README: all listed values are machine-learned estimates of what the stated method would give and should not be cited as calculations or measurements. Some random noise has been added.

Applied to Ru(0001) deposited over 7.9e14 atoms/cm² of C on LaAlO3(10-10) (rhombohedral perovskite structure) (remark: this method failed a lab check: a work of adhesion's change between two substrates), ML-predicted r2SCAN+rVV10 gives the interfacial work of separation (both surfaces relaxed, impurity retained by the one that binds it more strongly) as 1.5 J/m².
Note on the Cu(111)-on-B2O3(01-11) (trigonal boria structure) interface carrying 10.2 atoms of S per square nanometre (remark: this method failed a lab check: a work of adhesion's change between two substrates): work of separation with ML-predicted r2SCAN+rVV10 is about 0.46 J/m².
Applied to the Rh(001)/spinel-type ZnGa2O4(001) junction incorporating an amount of H equivalent to 0.40 ML (remark: not checked against measurements), ML-predicted r2SCAN gives the impurity-modified work of separation as 0.8 J/m².
Our ML-predicted r2SCAN estimate of the work of separation after relaxation for Ir(001)/Y2O3(110) (bixbyite structure) with 5.1 Cr atoms per square nanometre between film and substrate (remark: not checked against measurements) is 2.31 J/m2.
Density functional theory with ML-predicted r2SCAN+rVV10 puts the work of adhesion (energy per area to part the interface into relaxed surfaces, leaving the impurity where the energy is lower) for Ti(0001) deposited over 6.8e14 atoms/cm² of S on ZnF2(100) (rutile structure) (remark: this method has passed no lab check, and failed one on pairs that react) at 1.77 J/m².
Note on the interface between Ag(001) and Al-ended 211 MAX-type Ti2AlC(0001) containing F at a coverage of 0.45 ML (remark: this method has passed no lab check, and failed one on pairs that react): relaxed separation work with ML-predicted r2SCAN+rVV10 is 1.4 J/m2.
When CaZrO3(001) (orthorhombic perovskite structure) coated with TiAl(101), with a sheet density of 4.3e14 F atoms per cm² at the boundary (remark: not checked against measurements) is treated with ML-predicted r2SCAN, the relaxed work of separation (cost per unit area of detaching the film, with the impurity on the more favourable face) is 1.10 J/m2.
In the case of the Tl(0001)/molybdenum disilicide-type MoSi2(001) boundary decorated with C at a coverage of 3/4 ML (remark: not checked against measurements), the relaxed work of adhesion from ML-predicted r2SCAN is 0.72 J/m2.
For reference, the ML-predicted r2SCAN+rVV10 relaxed interfacial work of separation for an interface holding 5.8 atoms/nm² of Mn between Sb(0001) and matlockite-type LaOBr(001) (remark: this method failed a lab check: a work of adhesion's change between two substrates) is about 0.2 J/m2.
[ML-predicted r2SCAN] The relaxed separation work (lower of the values for leaving the impurity on the film or on the substrate) for Cr(110)/Ta-ended TaN(10-12) (tungsten carbide structure) with P at 1/4 monolayer coverage between film and substrate (remark: not checked against measurements) is 3.9 J/m².
Applied to Sb(0001) on Re-ended rhenium diboride-type ReB2(0001) with 6.9 atoms/nm² of F where the two meet (remark: this method has passed no lab check, and failed one on pairs that react), ML-predicted r2SCAN+rVV10 gives the film-substrate work of separation (including relaxation, with the impurity remaining on the surface where it is more stable) as 0.9 J/m2.
Here the relaxed separation energy per unit area for the Sn(100)/C-ended WC(0001) (tungsten carbide structure) boundary decorated with 8.5 atoms/nm² of N (remark: this method has passed no lab check, and failed one on pairs that react) is given by ML-predicted r2SCAN+rVV10 as 1.7 J/m2.
Based on ML-predicted r2SCAN+rVV10, the interfacial work of separation for the W(110)/Si-ended FeSi-type CoSi(111) interface after the addition of 1/3 ML of O (remark: this method has passed no lab check, and failed one on pairs that react) is estimated at 3.0 J/m2.
